Estimates from a network trained on simulations for real and hypothetical materials (not simulated directly).

At the ML-r2SCAN with HSE06's shift level, a-Ti<sub>0.84</sub>Al<sub>0.16</sub>O<sub>1.92</sub> (remark: a learned potential made the glass; this method failed a lab check) shows a predicted Tauc gap of 4.0 eV.